Values estimated by a neural network for known or invented materials (not simulated directly).

At the ML-r2SCAN+rVV10 level, Ge0.37As0.37Se0.26 glass (remark: a learned potential made the glass) shows an E-modulus of 36.5 GPa.

At the ML-r2SCAN+rVV10 level, As0.08Se0.13S0.79 glass (remark: a learned potential made the glass) shows an E-modulus of 10.6 GPa.

At the ML-r2SCAN+rVV10 level, amorphous Hf47Si35Zr18 oxynitride with 11% N (remark: a learned potential made the glass) shows an E-modulus of 121 GPa.

At the ML-DFT (r2SCAN) level, Ga0.2Ta0.12Si0.68 glass (remark: a learned potential made the glass; the modulus is about 15% above a fully relaxed glass's) shows an E-modulus of 110 GPa.

According to ML-r2SCAN+rVV10, amorphous Al56Ta44 oxide (remark: a learned potential made the glass) has an E-modulus of 117 GPa.

At the ML-r2SCAN+rVV10 level, amorphous In82Sc18 oxynitride with 50% N (remark: a learned potential made the glass) shows an E-modulus of 107 GPa.

At the ML-r2SCAN+rVV10 level, Si0.82Al0.11B0.07O1.91 glass (remark: a learned potential made the glass) shows an E-modulus of 66 GPa.

According to ML-r2SCAN+rVV10, amorphous Si50Al40Ba6B4 oxide (remark: a learned potential made the glass) has an E-modulus of 75 GPa.

At the ML-r2SCAN+rVV10 level, glassy ZnO–GeO$_{2}$–Ga$_{2}$O$_{3}$–B$_{2}$O$_{3}$ (79.6 mol% ZnO, 12.9 mol% GeO$_{2}$, 5.4 mol% Ga$_{2}$O$_{3}$, 2.2 mol% B$_{2}$O$_{3}$) (remark: a learned potential made the glass) shows an E-modulus of 87 GPa.

According to ML-r2SCAN+rVV10, Al0.17C0.23N0.15H0.45 glass (2.296 g/cm3) (remark: a learned potential made the glass) has an E-modulus of 174 GPa.

At the ML-r2SCAN+rVV10 level, amorphous Zr oxynitride with 50% N (remark: a learned potential made the glass) shows an E-modulus of 152 GPa.

According to ML-DFT (r2SCAN), glassy Na0.43Ni0.27Zn0.18Mg0.12 (remark: a learned potential made the glass; the modulus is about 15% above a fully relaxed glass's) has an E-modulus of 31.4 GPa.

According to ML-r2SCAN+rVV10, B-C-N-H glass (19 at.% C, 12 at.% N and 9 at.% H, balance B, 2.137 g/cm3) (remark: a learned potential made the glass) has an E-modulus of 237 GPa.

At the ML-r2SCAN+rVV10 level, amorphous In47Zn32Ga21 oxide (remark: a learned potential made the glass) shows an E-modulus of 104 GPa.

At the ML-r2SCAN+rVV10 level, In0.77Li0.17Sn0.06O1.36 glass (remark: a learned potential made the glass) shows an E-modulus of 106 GPa.

At the ML-r2SCAN+rVV10 level, Zn0.34As0.12Sb0.11Se0.43 glass (remark: a learned potential made the glass) shows an E-modulus of 35.4 GPa.

At the ML-r2SCAN+rVV10 level, amorphous Si68Mg22B10 oxynitride with 29% N (remark: a learned potential made the glass) shows an E-modulus of 112 GPa.

At the ML-r2SCAN+rVV10 level, amorphous In58Sn33Hf9 oxide (remark: a learned potential made the glass) shows an E-modulus of 118 GPa.

According to ML-DFT (r2SCAN), glassy Y0.78Zr0.18P0.04 (remark: a learned potential made the glass; the modulus is about 15% above a fully relaxed glass's) has an E-modulus of 43.0 GPa.

At the ML-r2SCAN+rVV10 level, glassy Bi$_{2}$O$_{3}$–WO$_{3}$ (65.3 mol% Bi$_{2}$O$_{3}$, 34.7 mol% WO$_{3}$) (remark: a learned potential made the glass) shows an E-modulus of 41.9 GPa.

At the ML-r2SCAN+rVV10 level, Si0.69Ca0.27Mg0.04O1.69 glass (remark: a learned potential made the glass) shows an E-modulus of 68 GPa.

At the ML-r2SCAN+rVV10 level, SiAlOxNy glass (Si:Al = 94:6, O:N = 21:79) (remark: a learned potential made the glass) shows an E-modulus of 225 GPa.

At the ML-DFT (r2SCAN) level, glassy Ta–Y (60 at.% Ta and 40 at.% Y) (remark: a learned potential made the glass; the modulus is about 15% above a fully relaxed glass's) shows an E-modulus of 67 GPa.

At the ML-r2SCAN+rVV10 level, W0.25Ti0.07Te0.68 glass (remark: a learned potential made the glass) shows an E-modulus of 32.0 GPa.

At the ML-r2SCAN+rVV10 level, Ge0.33Si0.26Al0.23B0.18O1.795 glass (remark: a learned potential made the glass) shows an E-modulus of 57 GPa.

At the ML-r2SCAN+rVV10 level, amorphous B51Si39P10 oxide (remark: a learned potential made the glass) shows an E-modulus of 39.6 GPa.

At the ML-r2SCAN+rVV10 level, Ta0.18Si0.43N0.23H0.16 glass (2.580 g/cm3) (remark: a learned potential made the glass) shows an E-modulus of 161 GPa.

According to ML-r2SCAN+rVV10, amorphous Si42O32Al26 oxide (remark: a learned potential made the glass) has an E-modulus of 71 GPa.

According to ML-r2SCAN+rVV10, HfLaSiOxNy glass (Hf:La:Si = 54:34:12, O:N = 58:42) (remark: a learned potential made the glass) has an E-modulus of 115 GPa.

At the ML-r2SCAN+rVV10 level, amorphous Ca39Al27Zr25Si9 oxide (remark: a learned potential made the glass) shows an E-modulus of 97 GPa.

At the ML-r2SCAN+rVV10 level, Ge0.2Si0.33As0.22Se0.25 glass (remark: a learned potential made the glass) shows an E-modulus of 48.7 GPa.

According to ML-r2SCAN+rVV10, La0.49Se0.51 glass (remark: a learned potential made the glass) has an E-modulus of 55 GPa.